Estimates, from a fitted model

Columns: ML-estimated Debye temperature [kelvins]; ML-estimated melting point [K]; ML-estimated polycrystalline bulk modulus [GPa]; ML-estimated formation enthalpy per atom [eV per atom]
BrH4FePO4·H2O = 343 584 31.0 -1.26
Cs6NiSe4 = 117 976 15.8 -1.12
InClO (P4/nmm) = 250 1347 39.5 -1.70
HoAsPt = 253 1937 132 -1.27
BaAgSF = 252 1392 56 -2.24
Al3Ni0.2Rh0.8 (Pnma, #62) = 473 1460 133 -0.63
Sr2Pt2Ni(SeO)2 = 205 1430 76 -1.42
Ni0.05Fe0.95 = 448 1619 153 0.02
MnI = 151 1034 21.9 -0.51
Lu0.83Sc0.17MnSi = 355 1728 112 -0.63
Nb6W6C = 354 2489 265 -0.15
Ce3Co4Ga13 = 315 1239 99 -0.50
Be3Al2Ge6O18 = 602 1805 154 -2.46
NbZnS2 = 326 1452 87 -1.08
SrEu2Si4Pt4 = 233 1761 110 -1.04
Fe0.22Ni0.78 (Fm-3m, #225) = 454 1651 182 -0.09
TiPdSi = 477 1928 175 -0.86
Na3Cd2SbO6 = 409 1577 95 -1.71
Co2GeSe4 (Pnma, #62) = 259 1107 64 -0.40
YTa3 = 181 2113 128 0.05
LaIn2 = 218 1544 56 -0.58
Sr2Mg2As2PdF4 = 320 1355 66 -2.59
Sb0.9Al0.1 = 186 679 38.2 -0.07
TmTiFe11 = 396 1562 142 -0.09